Approximate values from a learned model for materials that may not exist (not simulated directly).

With ML-r2SCAN+rVV10, we obtain for NaZn$_{3}$FeSi$_{3}$Se$_{11}$ in Cm, #8 a mean electron effective mass of 13.3 electron masses.
With ML-r2SCAN+rVV10, we obtain for KLiAg$_{2}$Cl$_{4}$ in I222, #23 a mean electron effective mass of 0.45 electron masses.
With ML-r2SCAN, we obtain for RbLiCuF$_{6}$ in Cm, #8 a mean electron effective mass of 8.7 electron masses.
Calculations on C$_{10}$H$_{12}$Br$_{2}$O$_{2}$ in P$\bar{1}$, #2 with ML-r2SCAN+rVV10 yield a mean electron effective mass of 4.1 electron masses.
Calculations on CsGdCoO$_{3}$ in Cmcm, #63 with ML-r2SCAN+U yield a mean electron effective mass of 2.11 electron masses.
With ML-r2SCAN+U, we obtain for Ta$_{4}$VMoO$_{14}$ in P2$_{1}$, #4 a mean electron effective mass of 3.0 electron masses.
Calculations on Ca2Cd3Ge5F20 in P-421m with ML-r2SCAN yield a mean electron effective mass of 1.29 electron masses.
Calculations on Ca3ScB9S18 in P63/m with ML-r2SCAN yield a mean electron effective mass of 3.4 electron masses.
Calculations on Cs2NbBr5F in I4mm with ML-r2SCAN+rVV10 yield a mean electron effective mass of 6.3 electron masses.
With ML-r2SCAN+rVV10, we obtain for Tl$_{4}$SeCl$_{2}$ in I$\bar{4}$2d, #122 a mean electron effective mass of 0.44 electron masses.
With ML-r2SCAN+U, we obtain for Sr$_{3}$Ca$_{3}$Ga$_{2}$W$_{2}$O$_{14}$ in P3m1, #156 a mean electron effective mass of 1.93 electron masses.
Calculations on Cu$_{3}$BrCl$_{2}$F$_{3}$ in R3, #146 with ML-r2SCAN+rVV10 yield a mean electron effective mass of 9.2 electron masses.
With ML-r2SCAN+rVV10, we obtain for Si$_{2}$H$_{7}$BrN$_{6}$ in Pna2$_{1}$, #33 a mean electron effective mass of 0.74 electron masses.
With ML-r2SCAN+rVV10, we obtain for CaSrAsBr in R3m, #160 a mean electron effective mass of 0.44 electron masses.
Calculations on KNbOBr$_{4}$ in C2, #5 with ML-r2SCAN+rVV10 yield a mean electron effective mass of 2.14 electron masses.
With ML-r2SCAN, we obtain for BaRaTePt$_{2}$SeO$_{12}$ in P3$_{2}$21, #154 a mean electron effective mass of 2.16 electron masses.
Calculations on KAg2RhF6 in R-3 with ML-r2SCAN yield a mean electron effective mass of 0.79 electron masses.
Calculations on Mg6Be9W5N20 in P-3m1 with ML-r2SCAN yield a mean electron effective mass of 1.01 electron masses.
With ML-r2SCAN+rVV10, we obtain for C$_{16}$H$_{8}$O$_{8}$La in C2/c, #15 a mean electron effective mass of 6.2 electron masses.
Calculations on Cr$_{4}$NiW$_{3}$O$_{12}$ in P2$_{1}$, #4 with ML-r2SCAN yield a mean electron effective mass of 9.3 electron masses.
With ML-r2SCAN, we obtain for LiSc$_{2}$Br$_{6}$ in R3, #146 a mean electron effective mass of 4.9 electron masses.
With ML-r2SCAN+rVV10, we obtain for CaV$_{2}$F$_{12}$ in P$\bar{1}$, #2 a mean electron effective mass of 22.0 electron masses.
With ML-r2SCAN+rVV10, we obtain for C$_{6}$H$_{17}$Ag$_{2}$Bi$_{3}$O$_{5}$Se$_{2}$ in P2$_{1}$, #4 a mean electron effective mass of 1.25 electron masses.
With ML-r2SCAN+rVV10, we obtain for Rb$_{2}$Pd$_{3}$Se$_{4}$ in Fmmm, #69 a mean electron effective mass of 0.82 electron masses.